# Neural-network predictions for known or invented materials (not calculations)

[ML-HSE06 hybrid DFT] KSrMoO3 (space group Fm-3m), La on Sr's site (remark: further charges may be stable): (+1/0) thermodynamic transition level above the valence band edge = 2.70 eV
[ML-r2SCAN meta-GGA] HfAl/HfO2 interface (remark: a learned potential made the glass; this method failed a lab check): eWF = 3.59 eV
[an ML model of a dielectric-dependent hybrid + SOC] Sr0.5Pb0.5HfO3/K0.5Na0.5Ta0.25Nb0.75O3 on NdGaO3(001) (remark: this method failed a lab check): conduction band lineup (K0.5Na0.5Ta0.25Nb0.75O3 measured from Sr0.5Pb0.5HfO3) = -1.69 eV
[ML-r2SCAN meta-GGA] AgCuIrO4 (0 1 0) surface (space group Imma): CO adsorption energy (r2SCAN) = -1.27 eV